compound, symmetry, theory, static εr
SrLaMnNbO6, Pc, ML-r2SCAN+U and HSE06, 31
CuAsSe2, Pnma, ML-r2SCAN and r2SCAN+rVV10, 30
Hf3SiPb4O12, Pm, ML-r2SCANh, 51
BeNi2TeO6, P1, ML-r2SCAN+U and HSE06, 10
TeW2O9, I4_122, ML-r2SCANh, 25
Zr4Mo7SeO32, P1, ML-r2SCAN and HSE06, 13
Sr3MgSi2O8, Immm, ML-PBE0, 16
Ba3SrSc2Ta2O12, Pn-3m, ML-HSEsol, 48
BaMnZnSbP, C2/m, ML-HSEsol, 20
Sc3CuSiS7, P63, ML-DFT (r2SCAN), 16
KB5O7(OH)2, P-1, ML-DFT (r2SCAN), 4.8
Li2PdF6, P4_2/mnm, ML-DFT (r2SCAN), 6.0